# Learned estimates of DFT results (not calculations)

With ML-r2SCAN+rVV10, we obtain for CrAl2O7 (P4/nbm) a predicted energy band gap of 0.56 eV. With ML-r2SCAN+rVV10 with HSE06 band edges, we obtain for Ta$_{2}$Se$_{3}$ (10$\bar{1}$) [P2$_{1}$/m] deposited on AlInAs$_{2}$ (100) [P$\bar{4}$m2] [zincblende (110)] (remark: this method failed a lab check) an E$_{c}$ − E$_{F}$ at the interface of 0.77 eV. With ML-r2SCAN+rVV10, we obtain for monolayer BiOCl on MoSi2(110) an energy per unit area to separate the interface into unrelaxed slabs of 0.50 J/m2. Calculations on YMgScSe4 (Imma) with ML-r2SCAN and r2SCAN+rVV10 yield a static ε$_{r}$ of 13.6. Calculations on iron on the silicon site in Ba$_{2}$SiSe$_{4}$ (P2$_{1}$/m, No. 11) with ML-HSE06 (remark: further charges may be stable) yield a (0/−1) level relative to the valence band maximum of 0.61 eV. Calculations on VSe$_{2}$/single-layer BiOBr with ML-r2SCAN+rVV10 with HSE06 band edges (remark: this method failed a lab check) yield an E$_{c}$ − E$_{F}$ at the interface of 0.34 eV. Calculations on AlIn$_{2}$GaSe$_{6}$ (P2$_{1}$, No. 4) with ML-r²SCAN yield a CBM effective mass of 0.232 m_e. Calculations on the Co–Ca antisite pair in Ca$_{2}$CoPtN (P4/mmm, No. 123) (charge: 0) with ML-r²SCAN yield an energy cost of swapping two nearby atoms of 3.30 eV. Calculations on Cu alloyed with Rh (T = 900 K) with ML-r²SCAN yield a grain boundary segregation free energy of -0.13 eV. With ML-r²SCAN, we obtain for BaAu3Sn (I4mm) a formation energy of -0.56 eV/atom. Calculations on Zr$_{2}$SnRh$_{5}$ (Pbam, No. 55) with ML-r²SCAN yield a formation energy of -0.84 eV/atom. With ML-HSE06 with spin–orbit coupling, we obtain for the HgZnSe (50% Hg)/Si$_{0.25}$Ge$_{0.6875}$Sn$_{0.0625}$ heterojunction, coherently strained to (001)-oriented Si (remark: this method failed a lab check) a ΔE$_{c}$ (second layer relative to the first layer) of 0.67 eV. With ML-r2SCAN+rVV10 with HSE06 band edges, we obtain for LaInO$_{3}$ (100) [Pnma]/InGaZnO$_{4}$ (11$\bar{2}$0) [R3m] a ΔE$_{v}$ (film relative to the substrate) of 0.00 eV. Calculations on Ni5Ga3 on Si(110) with ML-r2SCAN with HSE06 band edges (remark: this method failed a lab check) yield an E$_{c}$ − E$_{F}$ at the interface of 0.51 eV. Calculations on the N-terminated tungsten carbide-structured TaN (0001)–Nb (110) interface with ML-r2SCAN+rVV10 (remark: this method failed a lab check) yield a W$_{sep}$ of 6.29 J/m2. With ML-r²SCAN, we obtain for the (10$\bar{1}$2) Sr$_{3}$Al$_{2}$MoO$_{9}$ surface (P$\bar{3}$m1, No. 164) a surface energy σ of 1.31 J/m2. With ML-r²SCAN, we obtain for the (111) LiYbAs surface (Pnma, No. 62) a C adsorption energy (r2SCAN) of 3.34 eV. With ML-r²SCAN, we obtain for a neutral missing nickel atom in Zn$_{4}$Ni$_{15}$Sb (P4/mmm, No. 123) (Ni-rich) a ΔE$_{f}$ of 0.95 eV. Calculations on diffusion of interstitial calcium in Ca$_{5}$Ge$_{2}$As$_{6}$ (Pbam, No. 55) (ion charge: 2, path: the easiest) with ML-HSE06 on a learned potential's paths yield a migration barrier of 0.68 eV. With ML-r²SCAN, we obtain for CrPt$_{2}$ (I4/mmm, No. 139) a B$_{0}$ of 219 GPa. Calculations on Ba3In4O9 (R32) with ML-r²SCAN yield a B$_{0}$ of 120 GPa. With ML-r²SCAN, we obtain for BaSnN$_{2}$ (I4mm, No. 107) a CBM effective mass of 0.263 m_e. With ML-r2SCAN+rVV10, we obtain for non-crystalline Ta$_{2}$O$_{5}$-SiO$_{2}$-La$_{2}$O$_{3}$-Sc$_{2}$O$_{3}$ (molar ratio 38.1:41.3:14.3:6.3) (remark: a learned potential made the glass) a Young modulus of 82 GPa. With ML-DD-RSH-CAM, we obtain for O vacancy in C6H4BF3O2 (P-1) (remark: further charges may be stable) a (+1/0) level relative to the valence band maximum of 1.98 eV. Calculations on non-crystalline B$_{59}$Ni$_{32}$Ge$_{9}$ (3.236 g/cm3) with ML-r2SCAN+rVV10 (remark: a learned potential made the glass) yield a formation energy per atom (E$_{form}$) of 0.23 eV/atom. Calculations on LaVO$_{4}$ (I4$_{1}$/a, No. 88) with ML-r²SCAN yield a static ε$_{r}$ of 17.3. With ML-r2SCAN+rVV10, we obtain for Fm-3m Th(110) on P63mc GaN(10-10), fit 2 (remark: this method failed a lab check) a W$_{sep}$ of 2.84 J/m2. With ML-r2SCAN+rVV10, we obtain for the (010) SbAsS$_{3}$ surface (P2$_{1}$/c, No. 14) an IP of 5.94 eV. Calculations on TiSi (210) [Pnma] on a TiO$_{2}$ (100) [P4$_{2}$/mnm] substrate with ML-r2SCAN+rVV10 (remark: this method failed a lab check) yield a W$_{sep}$ of 1.28 J/m2. With ML-r²SCAN, we obtain for non-crystalline SiO$_{2}$-Sc$_{2}$O$_{3}$ (molar ratio 76.5:23.5) (remark: a learned potential made the glass) a formation energy per atom (ΔE$_{f}$) of -3.17 eV/atom. With ML-r2SCAN+rVV10, we obtain for non-crystalline Al$_{2}$O$_{3}$-TiO$_{2}$ (molar ratio 77:23) (remark: a learned potential made the glass) a Young modulus of 159 GPa. Calculations on the Al–Sr antisite pair in SrAlOMo (Pca2$_{1}$, No. 29) (charge: 0) with ML-r²SCAN yield an energy cost of swapping two nearby atoms of 3.76 eV.